crystal & space group & case & theory & remark & result \\
\hline
AlAsP (P fraction 0.4375)/InAlAs (In fraction 0.3125) heterojunction, (001) orientation, at the in-plane lattice constant of GaAs & - & - & ML-HSE06 with spin–orbit coupling & this method failed a lab check & valence-band edge of the first layer above that of the second layer -0.47 eV \\
orthorhombic TmBO₃ & No. 40 & - & ML-HSE06 & - & clamped-ion dielectric permittivity ε(∞) 3.12 \\
tetragonal CaYMg(100) surface & No. 129 & - & ML-r²SCAN & - & work function 3.00 eV \\
rhombohedral KLaS₂(101̄1) with an orthorhombic Sc₂Se₃(001) overlayer & - & - & ML-r2SCAN+rVV10 with HSE06 band edges & - & valence-band edge of the film above that of the substrate 1.14 eV \\
orthorhombic Tm₂Hf₂As₃PdRh₁₀ & No. 38 & - & ML-r²SCAN & - & shear modulus 78 GPa \\
orthorhombic YMg₄ & No. 71 & - & ML-r²SCAN & - & plasma frequency 4.21 eV \\
orthorhombic Pu₃Zr₅O₁₆ & No. 21 & - & ML-r²SCAN & - & shear modulus 64 GPa \\
TaIr/AlGaN₂(101̄0) interface & - & - & ML-r2SCAN with HSE06 band edges & this method failed a lab check & barrier height Φ_Bn 1.73 eV \\
monoclinic DyY₃Tl₄Te₈ & No. 3 & fluorine atom occupying a tellurium lattice site & ML-r2SCAN with HSE06 band edges & further charges may be stable; 4f levels left out & (0/+) donor level above the valence band 0.98 eV \\
Sr3GdTiNb3O12 & R-3m & (41-50) surface & ML-r²SCAN & - & surface energy σ 1.33 J m⁻² \\
La6Sc7CuAg3Rh2 & R-3m & - & ML-r²SCAN & - & predicted VBM–CBM gap 0.00 eV \\
FeAlTiO5 & C2/m & - & ML-r2SCAN+U & - & incompressibility 193 GPa \\